# Output of a DFT surrogate for possibly hypothetical materials (not calculations)

With ML-DFT-PBEsol, we obtain for trigonal Ga4Be16Rh3Ru (P3m1, No. 156) a resistivity at 300 K of 20.6 μΩ cm.

With ML-DFT-r2SCAN, we obtain for hexagonal V2NP (P6_3/mmc, No. 194) a resistivity at 300 K of 37.9 μΩ cm.

Calculations on trigonal V2ScN3 (P-3m1, No. 164) with ML-DFT-r2SCAN yield a resistivity at 300 K of 70 μΩ cm.

With ML-DFT-r2SCAN, we obtain for hexagonal ZnZrMg14 (P-6m2, No. 187) a resistivity at 300 K of 23.8 μΩ cm.

With ML-PBEsol+SOC, we obtain for cubic Nb3Ti4Zr3As5 (Pm-3n, No. 223) a resistivity at 300 K of 62 μΩ cm.

With ML-DFT-r2SCAN, we obtain for tetragonal In5IrY (P4/mmm, No. 123) a resistivity at 300 K of 14.5 μΩ cm.

With ML-DFT-r2SCAN, we obtain for Cr5Rh6Zn (Immm) a resistivity at 300 K of 49 μΩ cm.

Calculations on monoclinic Pt3Ni6Co2Zn (Cm, No. 8) with ML-DFT-r2SCAN yield a resistivity at 300 K of 7.0 μΩ cm.

With ML-DFT-r2SCAN, we obtain for ScPdZn (Cmcm) a resistivity at 300 K of 16.9 μΩ cm.

Calculations on triclinic Ru2Ag2CuLiBr12 (P-1, No. 2) with ML-DFT-r2SCAN yield a resistivity at 300 K of 180 μΩ cm.

Calculations on hexagonal Ga6Si5Bi (P-62m, No. 189) with ML-DFT-r2SCAN yield a resistivity at 300 K of 25.6 μΩ cm.

Calculations on monoclinic Pd16IrAl5 (C2/m, No. 12) with ML-DFT-r2SCAN yield a resistivity at 300 K of 26.0 μΩ cm.